Estimates, from a fitted model

Columns: ML-estimated band gap [electronvolts]; ML-estimated modulus of compression [GPa]
Zr0.94Hf0.06I3 [P63/mcm, hexagonal]: 0.71 15.6
In2NiGe2Bi6Se17: 0.76 41.5
Bi0.62Sb0.38SI: 1.6 22.9
Cs2SnI5.26Cl0.74: 1.3 10.4
CeBrO: 3.1 53
Sc6GaS12: 1.9 79
Ga0.4Sb1.6Se0.15: 0.62 38.3
trirubidium phosphide: 0.9 14.4
Tl0.8Rb0.2AlTe2: 1.4 20.2
Ni2HgSnS4: 0.9 60
NaEuO2: 3.5 90
Sr0.06Mn0.94Te: 1.6 37.2
Al1.63P0.37Se0.006: 1.1 81
Lu2SnGe2S6O: 2.1 49.7
H2O9Pb2Sn4: 2.7 44.3
Lu0.05Sc1.95O3: 6.0 187